Approximate values from a learned model (not calculations).

When monolayer GaTe on ZrN(100) is calculated with ML-r²SCAN+rVV10 with HSE06 band edges (remark: this method failed a lab check), the φ_Bn is 0.30 eV.